At the ML-DFT (r2SCAN) level, the (101̄) facet of Sr₅O(O₂)₄ in C2/m shows a surface energy of 0.47 J/m2.
At the ML-r2SCAN+rVV10 level, a-Ga₂O₃-Lu₂O₃-P₂O₅ (34 mol% Lu₂O₃ and 5 mol% P₂O₅, balance Ga₂O₃) (remark: a learned potential made the glass) shows a Young's modulus of 104 GPa.
According to ML-DFT (r2SCAN), ScTiAl₄Zn₂ in P4/mmm has a plasma frequency of 4.44 eV.
According to ML-HSEsol, CdBeTe₂ in I4̄2d has a static dielectric constant of 9.5.
At the ML-r2SCAN with HSE06 band edges level, silicon replacing gallium in chalcopyrite Ga₀.₅In₀.₅As (remark: further charges may be stable) shows a transition level above valence band (+1/0) of 0.84 eV.
According to ML-DFT (r2SCAN), Au2Pd in I4/mmm has a phonon-limited resistivity at 300 K of 3.90 μΩ cm.
At the ML-r2SCAN on a learned potential's paths level, Sc migration by the vacancy mechanism in Sc5Hf in C2/m (path: the easiest) shows a migration barrier of 0.54 eV.
At the ML-DFT (r2SCAN) level, Ag3P11 in Cm (at 300 K) shows an isotopically pure lattice thermal conductivity of 2.04 W/(m K).
According to ML-r2SCAN+rVV10, a-Si₀.₈₂Ca₀.₁B₀.₀₈O₁.₈₆ (remark: a learned potential made the glass) has a density of 2.30 g/cm³.
According to ML-DFT (r2SCAN), Ra3Bi2S4O2 in Pbcn has a hole mass of 1.73 m_e.
According to ML-DFT (r2SCAN), Ba₂SnCo₄Ge₃ in P4̄m2 has a plasma frequency of 2.11 eV.
According to ML-hybrid DFT (HSE06), Dy₂Fe₉BiO₁₈ in Pmn2₁ (remark: 4f levels left out) has an estimated band gap of 2.91 eV.